compound  space group  case  theory  remark  result
orthorhombic CuTmBaS₃  No. 63  Tm vacancy (V_Tm)  ML-HSE06  further charges may be stable; 4f levels left out  ε(1-/0) − E_v 0.28 eV
orthorhombic EuV₃Ge₇Ir₂₁Ru₆  No. 38  -  ML-r2SCAN  -  E_f -0.30 eV/atom